Machine-learning estimates for possibly hypothetical materials (not first-principles results)

[ML-r2SCAN meta-GGA] BaCaO4 (1 1 0) surface (P-1, triclinic): valence band maximum below the vacuum level = 3.8 eV
[ML-r2SCAN meta-GGA] Cr2LaKO8 (P-1, triclinic): average linear thermal expansion coefficient at 300 K = 16 ppm/°C